Surrogate-model predictions

At the estimated r2SCAN+rVV10 level, LaGa2(0001) (P6/mmm) on AgAlTe2(110) (I-42d) (remark: this method failed a lab check: work of separation) shows a work of separation W_sep of 1.8 J m⁻².